Neural-network predictions for materials that may not exist

With ML-r2SCAN, without spin-orbit coupling, over all directions, we obtain for rhombohedral LaAgO2 (space group R-3m) an average electron effective mass of 0.78 m_0.

Calculations on the InxGa1−xP (x = 0.375)–GaAs1−xPx (x = 0.25) heterointerface grown on GaAs(001) with ML-HSE06 + SOC (remark: this method failed a lab check) yield a VBO (In0.375Ga0.625P − GaAs0.75P0.25) of -0.36 eV.

Calculations on LiInP2O7 (space group P-1) with ML-r2SCAN+U yield a B_0 of 66 GPa.

Calculations on dwornikite (NiSO4·H2O) with ML-HSE06 yield an ion-clamped dielectric constant of 2.72.

With ML-r2SCAN+rVV10, we obtain for monoclinic TlBSe4 (space group C2/c) an estimated bandgap energy of 1.24 eV.

Calculations on a substitutional Sr impurity at the Ca site in monoclinic Ca6Bi2AsP (space group P21/c) with ML-r2SCAN+rVV10 with HSE06 band edges (remark: further charges may be stable) yield a (1+/0) charge transition level above the VBM of 0.01 eV.

With ML-r2SCAN with HSE06 band edges, we obtain for a substitutional Si atom in rhombohedral B (space group R-3m) (in the growth regime where the defect forms most readily) (remark: further charges may be stable) a defect formation enthalpy with the Fermi energy at midgap of 2.42 eV.

Calculations on trigonal Sc5Al2Fe5Ag (space group P321) with ML-r2SCAN yield a formation energy from the elements of -0.18 eV atom⁻¹.

With ML-HSE06 + SOC, we obtain for MgS0.8125Te0.1875/Si on Si0.75Ge0.25(001) (remark: this method failed a lab check) a VBO (MgS0.8125Te0.1875 − Si) of -1.01 eV.

With ML-HSE06, we obtain for triclinic MgTa4VO12 (space group P1) an ion-clamped dielectric constant of 4.63.

Calculations on amorphous Ge19Si11Se34S36 with an ML model of a learned potential yield a mass density (ρ) of 2.83 g/cc.

With ML-HSE06, we obtain for monoclinic LiInSi2O6 (space group C2/c) a static dielectric constant κ of 7.4.